# Properties predicted by machine learning for possibly hypothetical materials (not calculations)

Calculations on K2TlScF6 [Fm-3m] with ML-r2SCAN meta-GGA yield an average volume per atom of 19.3 Å³ per atom.
Calculations on Cr2Os3Pb2O12 [P1] with ML-HSE06 hybrid DFT yield a calculated density of 9.4 g/cm^3.
Calculations on K2AgSbCl6 [R-3] with ML-r²SCAN+rVV10 yield an estimated smallest valence-to-conduction band separation at the same k-point of 2.80 eV.
With ML-r2SCAN meta-GGA, we obtain for Ca4Zn5Ga2Rh [P4/m] an energy of the lowest plasmon mode of 12.2 eV.
Calculations on ordered K0.625Rb0.375Cl [R-3m] with ML-r²SCAN+SOC yield a conduction-electron spin splitting of 0.0 meV.
With ML-r²SCAN+U, we obtain for LiOs13WO23 [Cmmm] a ferromagnetic stabilization energy relative to the lowest competing magnetic order of -3 meV per magnetic atom.
Calculations on Hf5MoZn4 [P4/mmm] with ML-r2SCAN meta-GGA yield an atomization energy per atom of 4.58 eV/atom.
With ML-r2SCAN meta-GGA, we obtain for PbMgF6 [R-3] a widest phononic band gap of 72 cm^-1.
Calculations on SrCr4P4O19 [P63/mmc] with ML-r²SCAN+U yield a spin polarization ratio at the Fermi level of 99 %.
Calculations on C17H12Br2S5 [P-1] with ML-r²SCAN+SOC yield a spin splitting of the valence band of 0.00 meV.
Calculations on a neutral copper-site vacancy in Mg5Pt2Cu3In3Sn2 [Cm] with ML-r2SCAN meta-GGA yield a change in net magnetic moment per vacancy of 0.001 μB.
With ML-r2SCAN meta-GGA, we obtain for Sc12AgIrPt2 [I4/mmm] a ratio of bulk to shear moduli (K/G) of 2.46.